Surrogate-model predictions

orthorhombic HfSi (210) on top of tetragonal TiAl₃ (112); estimated r²SCAN+rVV10; W_sep: 3.02 J/m2
cubic YZn (110) on top of cubic CsBr (100); estimated r²SCAN+rVV10 (remark: this method failed a lab check: work of separation); W_sep: 0.5 J/m2
cubic HoTl (110) on top of rutile IrO₂ (110); estimated r²SCAN+rVV10; W_sep: 4.21 J/m2
R-3m NaErS2(0001) on Pnma YF3(101); estimated r²SCAN+rVV10; W_sep: 0.54 J/m2
fcc Th (111) on top of 413 MAX phase AlTi₄N₃ (0001); estimated r²SCAN+rVV10; W_sep: 3.25 J/m2
P-3m1 Nd2O2S(0001) on Cmcm AgCuS(001); estimated r²SCAN+rVV10; W_sep: 1.03 J/m2
Fm-3m Co(111) on P-3m1 AgScSe2(0001); estimated r²SCAN+rVV10 (remark: this method failed a lab check: work of separation); W_sep: 1.26 J/m2
hexagonal Cr₂AlC (0001) on top of tetragonal CuMnAs (100); estimated r²SCAN+rVV10; W_sep: 3.9 J/m2
tetragonal NiSi₃P₄ (100) on top of orthorhombic BiVO₄ (010); estimated r²SCAN+rVV10; W_sep: 0.51 J/m2
tetragonal Cu₂WS₄ (001) on top of perovskite GdScO₃ (100); estimated r²SCAN+rVV10; W_sep: 0.4 J/m2
cubic ZnSe (110) on top of tetragonal Cu₂CdGeSe₄ (103); estimated r²SCAN+rVV10; W_sep: 0.42 J/m2
tetragonal MoSi₂ (101) on top of β′-TaRu (101); estimated r²SCAN+rVV10; W_sep: 4.39 J/m2
Tl(0001) on LaAlO3(11−20) (rhombohedral perovskite structure); estimated r²SCAN+rVV10 (remark: this method failed a lab check: a work of adhesion's change between two substrates); W_sep: 0.5 J/m2
orthorhombic Mo₂C (010) on top of orthorhombic Ir₂Si (100); estimated r²SCAN+rVV10; W_sep: 5.17 J/m2
kagome CoSn (0001) on top of cubic YN (100); estimated r²SCAN+rVV10 (remark: this method failed a lab check: work of separation); W_sep: 1.52 J/m2
SnSe (100) [Pnma] on top of trigonal BaMg₂Bi₂ (101̄1); estimated r²SCAN+rVV10; W_sep: 0.51 J/m2